Machine-learning estimates, not calculations

Calculations on a single Mg atom replacing Zr paired with the Ag-on-Zr substitution at nearest-neighbour distance in monoclinic ZrO2 with estimated HSE06 yield a binding energy (positive if they attract) (Fermi level at mid-gap) of -0.83 eV.
Calculations on Al at a site normally held by Hf in the first coordination shell of the Mn_i defect in monoclinic HfO2 with surrogate HSE06 yield a binding energy (positive if they attract) (Al_Hf(-1) + Mn_i(+3) → Al_Hf–Mn_i(+2)) of 2.07 eV.
Calculations on an extra, interstitial K atom beside a Fe interstitial in h-BN with ML-estimated HSE06 yield a binding energy for E_F pinned at the valence band's top of -1.44 eV.
Calculations on the N_i defect with Si on the Zr sublattice as its nearest neighbour in Hf0.5Zr0.5O2 in hafnia's polar orthorhombic form, with Hf and Zr in alternate (001) planes with estimated HSE06 yield a binding energy of the +3 complex of 2.27 eV.